Mn2VSn (Fm-3m, no. 225)
functional: ML-r2SCAN+rVV10
Young modulus: 106 GPa

Y6Ni2Cu (Immm, no. 71)
functional: ML-DFT-r2SCAN
Young modulus: 59 GPa

IrSb3N6 (R-3m, no. 166)
functional: ML-r2SCAN+D4
Young modulus: 262 GPa

Cs2TiTaO6 (P23, no. 195)
functional: ML-DFT-r2SCAN
Young modulus: 57 GPa

Sr3Pt4Ge2 (C2/m, no. 12)
functional: ML-DFT-r2SCAN
Young modulus: 63 GPa

Mg3Sc2N4 (P-3m1)
functional: ML-DFT-r2SCAN
Young modulus: 210 GPa

Y9AgTe6O27 (P-42_1m, no. 113)
functional: ML-DFT-r2SCAN
Young modulus: 136 GPa

Ti2O3F (Pnnm, no. 58)
functional: ML-r2SCAN+U
Young modulus: 270 GPa

NiNbMnRh (P4mm)
functional: ML-DFT-r2SCAN
Young modulus: 177 GPa

TiMg7 (Fm-3m, no. 225)
functional: ML-DFT-r2SCAN
Young modulus: 55 GPa

Cs2ZnSiSeS3 (Cm, no. 8)
functional: ML-r2SCAN+rVV10
Young modulus: 26.8 GPa

CaZnCl4 (Pbcn)
functional: ML-r2SCAN+rVV10
Young modulus: 30.1 GPa

Ta5Ti5NbGaC6 (P4mm, no. 99)
functional: ML-DFT-r2SCAN
Young modulus: 324 GPa

PdTiO4 (Cmcm)
functional: ML-DFT-r2SCAN
Young modulus: 139 GPa

NbZrCo (Cmcm, no. 63)
functional: ML-DFT-r2SCAN
Young modulus: 156 GPa

VIn3Si4 (Pmmm, no. 47)
functional: ML-DFT-r2SCAN
Young modulus: 86 GPa